Approximate values: calculated results with some random noise added.

Note that the approximate HSE pairing energy (positive means attraction) for neutral defects for the H-F pair (H_i–F_O) in monoclinic zirconium(IV) oxide is 2.30 eV.
Within approximate HSE, the (4-/5-) thermodynamic transition level below the conduction band edge for the vacancy-B pair (V_O–B_Si) in tetragonal hafnium(IV) silicate (I41/amd, tetragonal) (remark: B_Si–v_O(-4) has rearranged away from the named sites; some electrons of B_Si–v_O(-4) may be the host's own; B_Si–v_O(-4) may not be converged; B_Si–v_O(-5) has rearranged away from the named sites; some electrons of B_Si–v_O(-5) may be the host's own; B_Si–v_O(-5) may not be converged) comes to 0.51 eV.
The approximate r²SCAN data give the E(Ga site, 2nd GaSb atomic layer) − E(main interface site) for the InAs/GaSb(001) heterostructure with an interfacial Ga atom replaced by Al (1.33×10¹⁴ per cm²) as about -0.01 eV.
The approximate r²SCAN pairing energy (positive means attraction) for (Sr_Hf-H_i)^+ from Sr_Hf^0 + H_i^+ for Sr on Hf's site next to interstitial H in HfO2 (Pca21) (remark: the host may rearrange around Sr_Hf–H_i(+1)) is 0.4 eV.
Turning to Ru interstitial migration in hexagonal lanthanum sesquioxide (P-3m1, trigonal, q=+1, unpaired electrons: 1), the approximate r²SCAN upper-bound estimate of the three-dimensional migration energy barrier amounts to 2.31 eV.
Approximate HSE energy of partitioning from GaAs into Al0.25Ga0.75As for Cd replacing Al or Ga at the interface of Al0.25Ga0.75As grown on GaAs(001) (1.56×10¹⁴ per cm²): 0.06 eV.
